Formula & Symmetry & Case & Theory & Remark & Result \\
\hline
BaCr2SnS5 & P21/c & - & ML-r2SCAN meta-GGA & - & estimated Eg 1.18 eV \\
calcium stannate/K0.5Ag0.5Nb0.75Sb0.25O3, strained to KNb0.75Sb0.25O3 (001) & - & - & an ML model of a dielectric-dependent hybrid+SOC & this method failed a lab check & hole barrier from CaSnO3 into K0.5Ag0.5Nb0.75Sb0.25O3 -0.86 eV \\
La2V3Si4 (10-1) surface & P21/c & - & ML-r2SCAN meta-GGA & - & E_vac − EF 2.98 eV \\
LiScMo2O4 & Pm-3m & - & ML-r2SCAN meta-GGA & - & intrinsic resistivity at 300 K 33.7 μΩ·cm \\
ordered Zr1.5Ti1.5AlRu4Rh & P-3m1 & - & ML-r2SCAN meta-GGA & - & ωp 3.29 eV \\
Mn28Ni & I-43m & - & ML-r2SCAN meta-GGA & - & G-modulus 51 GPa \\
trigonal hafnium disulfide (0001)/tin selenide (010) (Cmcm) & - & - & ML-r²SCAN+rVV10 & this method failed a lab check & work of separation 0.32 J m⁻² \\
yttrium(0001)/zirconium nitride (001) & - & - & ML-r²SCAN+rVV10 & this method failed a lab check & work of separation 2.30 J m⁻² \\
zinc indate (211) surface & Fd-3m & from the bulk band edges & ML-r2SCAN meta-GGA & - & ionization potential 6.76 eV \\
Ni3VO4(AsO4) & C2/m & - & ML-HSE06 hybrid DFT & - & estimated Eg 3.95 eV \\
Ra2Ag2O5 & Pna21 & - & ML-r²SCAN+U & - & me* 3.5 m0 \\
CsUBr5 & C2/c & - & ML-r²SCAN+U & - & E_form -1.78 eV/atom \\